Within ML-r2SCAN meta-GGA, the ZrNi2Si2/β-Ga2O3(100) contact is found to have a specific interfacial energy of -0.46 J/m².
La4Cu2Te3Ir2 (No. 129) was studied in ML-r2SCAN+rVV10, where its shear modulus equals 31.2 GPa.
A (11-21)-oriented surface of LaCo4B (No. 191) was studied in ML-r2SCAN meta-GGA, where its specific surface energy equals 1.80 J/m².
Within ML-r2SCAN meta-GGA, a solid solution of osmium in molybdenum at a temperature of 800 K is found to have a free energy of solute segregation to grain boundaries of -0.87 eV.
the FeCl2 bilayer was studied in ML-r2SCAN+rVV10 (remark: this method failed a lab check), where its work of separation equals 0.207 J/m².
Within ML-r2SCAN+rVV10 with HSE06 band edges, Fe on W's site in Cu2WS4 (I-42m) (remark: further charges may be stable) is found to have a transition level ε(0/-) measured from the VBM of 1.13 eV.
Within ML-r2SCAN+U, CaNiO2 (No. 63) is found to have an average linear thermal expansion coefficient at room temperature of 10.7 ppm/K.
trigonal GeO2(10-11) covered by NbGe2(0001) was studied in ML-r2SCAN+rVV10 with HSE06 band edges (remark: this method failed a lab check), where its electron injection barrier equals 1.32 eV.
Within ML-r2SCAN+rVV10, a film of BaTe(100) on Ge4As2Te7(0001) (remark: this method failed a lab check) is found to have a work of separation of 0.33 J/m².
Al(111)/Li2O(110) was studied in ML-r2SCAN+rVV10 with HSE06 band edges, where its electron injection barrier equals 2.56 eV.
Within ML-GW (G0W0 from HSE06), La8(N3)N4F11 (C2/m) is found to have a predicted band gap of 3.79 eV.
Cs2RbSn2Br7 (No. 139) was studied in ML-HSE06 hybrid DFT, where its predicted band gap equals 1.35 eV.
Co5RhO8 (R-3m) was studied in ML-r2SCAN+U, where its predicted band gap equals 1.47 eV.
amorphous Ga2Sn2O7 on GaN was studied in ML-r2SCAN with hybrid band edges (remark: a learned potential made the glass; this method failed a lab check), where its conduction-band edge of Ga2Sn2O7 above that of GaN equals -0.77 eV.
Within ML-HSE06 hybrid DFT, a Cl_Se center in Be3Zn4Ag2SnSe10 (No. 4) (remark: further charges may be stable) is found to have a transition level ε(0/-) measured from the VBM of 1.34 eV.
a-Hf0.62Ta0.19Al0.1Ti0.09O2.045 was studied in ML-r2SCAN with HSE06's shift (remark: a learned potential made the glass; this method failed a lab check), where its predicted optical band gap Eg from the Tauc plot equals 4.50 eV.
Within ML-HSE06 hybrid DFT, (CH3F)2(Cl2) (No. 14) is found to have a predicted band gap of 6.51 eV.
Within ML-r2SCAN+rVV10, a (021)-oriented surface of Hf2Ti2Ge5Bi2O18 (No. 11) is found to have a specific surface energy of 0.92 J/m².
ordered Mg0.5Zn0.5Se (No. 115) (for T = 300 K) was studied in ML-r2SCAN+rVV10, where its isotopically pure κph equals 15.2 W/mK.
La2IrCl2 (No. 74) was studied in ML-r2SCAN+rVV10, where its shear modulus equals 16.2 GPa.
Within ML-r2SCAN with HSE06 band edges, a Mg_Sc center in Sc2SeS2 (No. 71) (remark: further charges may be stable) is found to have a transition level ε(0/-) measured from the VBM of 0.07 eV.
Within ML-r2SCAN+U on a learned potential's paths, Mg diffusion via vacancies in MgO2 (No. 205) (ion charge: 1, path: the easiest) is found to have a migration barrier of 1.96 eV.
Within ML-r2SCAN+U, ordered Rb0.5Li0.5MoO2 (No. 10) is found to have a K0 of 110 GPa.
Within ML-r2SCAN meta-GGA, a (112)-oriented surface of TiCu3Si3 (No. 12) is found to have an electron work function of 4.69 eV.
Within ML-r2SCAN meta-GGA, Ti2ZnO (No. 63) is found to have a K0 of 159 GPa.
Nb4VSi6Se11 (No. 6) was studied in ML-r2SCAN+rVV10, where its K0 equals 50.2 GPa.
Within ML-r2SCAN meta-GGA, a (01-11)-oriented surface of KAs2Cr2Te2 (No. 164) is found to have an electron work function of 4.34 eV.
Y5Ga3 (No. 193) was studied in ML-r2SCAN meta-GGA, where its intrinsic resistivity at 300 K equals 259 uOhm cm.
Within ML-r2SCAN+rVV10, 1L ZrNCl/IrTe2 is found to have an unrelaxed work of adhesion of 0.22 J/m².
Within ML-r2SCAN with HSE06 band edges, vanadium incorporated on the Ta sublattice in Ac3TaO7 (No. 20) (remark: further charges may be stable) is found to have a transition level ε(0/-) measured from the VBM of 2.65 eV.
a-HfSiO4 covered by crystalline W3Sc, interfacial oxygen 7 nm⁻² was studied in ML-r2SCAN meta-GGA (remark: a learned potential made the glass; this method failed a lab check), where its effective work function equals 4.11 eV.
A (110)-oriented surface of BaFe2Tc3 (No. 129) was studied in ML-r2SCAN meta-GGA, where its electron work function equals 2.91 eV.